# Values estimated by a neural network for known or invented materials

At the ML-r2SCAN meta-GGA level, (La2O3)0.291(SiO2)0.582(Al2O3)0.099(Ta2O5)0.028 glass (remark: a learned potential made the glass) shows an energy of formation per atom of -3.3 eV per atom. At the ML-r2SCAN+rVV10 level, Cd and In on each other's sites in AlCdIn2BiS7 (P-1) (charge: 0) shows an energy required to interchange two atoms on nearby lattice sites of 0.3 eV. According to ML-HSE06 hybrid DFT, MnGa2TcO6 (C2/c) has an optical permittivity ε_opt of 4.4. According to ML-r2SCAN meta-GGA, FrTa(PO4)2 (C2/m) has an effective mass of a hole (m*h) of 6 m_e. According to ML-HSE06 + spin-orbit coupling, the junction between Hg0.3125Zn0.5625Cd0.125S and ZnTe0.3125Se0.6875, strained to GaAs (001) (remark: this method failed a lab check) has a VBO (Hg0.3125Zn0.5625Cd0.125S relative to ZnSe0.6875Te0.3125) of -0.9 eV. At the ML-r2SCAN meta-GGA level, LiCa2CuTeS2 (R3m) shows an estimated band-gap energy of 1.4 eV. According to ML-r2SCAN+rVV10, NaBaGaS3 (Pnma) has a formation energy of -1.6 eV per atom. At the ML-r2SCAN with HSE06 band edges level, TiGa3 on AlGaAs2(001) (remark: this method failed a lab check) shows an n-type SBH of 0.8 eV.